Estimates for ideal, clean interfaces

Calculations on double perovskite Ca3WO6(10-1) on cubic SiGe(110) with ML-r2SCAN+rVV10 yield a work of separation of 1.79 J/m².